Estimates, from a fitted model

# ML-estimated C_12 [gigapascals]; ML-estimated linear thermal expansion coefficient [10⁻⁶/K]; ML-estimated shear modulus G [gigapascals]; ML-estimated atomic volume Ω [Å³]
Tb₂Y₂CBr₈ is 17.8 19 13.4 29.3
Mn₂.₄₃Fe₀.₃₇₆Ga₀.₀₉₄Ca₀.₁₂Al₁.₉₈Ge₃O₁₂ is 120 6.2 83 10.42
CsSbI₃Br is 7.5 36 5.9 43.7
YGa₃ is 45.8 18 36.7 19.26
VGe2 is 49.6 13 107 14.89
Ag0.97Au0.03 [Fm-3m] is 91 19 31.0 17.07
TiVSiC is 107 9 127 11.95
HfO [Fm-3m] is 138 8 110 11.75
Zr0.6B0.4 is 82 8.0 87 15.38
Cr₀.₁Xe₀.₉ is 3.87 46 2.67 52.6
CrMnNi is 90 14 72 12.48
Ta₀.₄₅W₀.₅₅ is 189 5.8 104 16.76
CoSc₂O₄ is 144 8 74 11.65
C3Co4 [R-3m] is 182 10 98 8.76
Mn₀.₆Al₁.₄ is 28.9 16 75 14.14
Tl₃ZnSiF₉ is 27.0 23 16.5 16.08
CeBr4 is 12.3 24 8.4 33.1
Ba₇Co₂I₃F₁₅ is 31.0 19 19.3 20.1
Mo₃As₇ is 92 10 90 17.06
LiClO₃ is 15.8 44 15.5 12.67
Ta0.52W0.48 [Im-3m] is 189 6.1 92 16.79
ZrTi2 is 79 7.7 36.1 19.58
SiGe₂Mo₅ is 166 8 114 14.65
Fe0.63Mn0.37 is 97 12 76 12.17